Estimates only: a machine-learned model predicted what each named method would give, and no value below is a calculation or measurement. Some random noise has been added.

In the case of the Au interstitial at the Si(001) face beneath a layer of ScNi (relaxed from COD 1523178) (remark: an idealized interface), the interface segregation energy from surrogate r2SCAN is -3.1 eV.
The surrogate r2SCAN value of the segregation energy (best interface site versus semiconductor bulk, negative values favour pile-up) for the Lu3Si5/Si(111) interface with one Zr atom in an interstitial position (remark: an idealized interface) is -0.7 eV.
The surrogate r2SCAN functional places the segregation energy per atom (most stable interface position minus a position inside the semiconductor) for the H_i defect at the interface between Ti5Ge3 and Ge(001) (remark: an idealized interface) at -1.34 eV.
Q: What is the surrogate r2SCAN dopant segregation energy (best interface site relative to the semiconductor interior, negative if the interface is preferred) for As at a site normally held by Si where ScNiSi meets Si(111) (remark: an idealized interface)? A: -1.54 eV.
For Ge on the Si sublattice at the plane of contact between amorphous Hf0.6Mg0.4O1.6 and Si(001) (remark: an idealized interface; a learned potential made the glass), the segregation energy (best interface site versus semiconductor bulk, negative values favour pile-up) expected from surrogate r2SCAN is 0.03 eV.
Next is the PdSi (MnP type)/Si(110) interface with a substitutional Ga atom (remark: an idealized interface), where surrogate r2SCAN puts the interface segregation energy (referenced to the dopant inside the semiconductor, negative if the best interface site attracts it) at -0.7 eV.
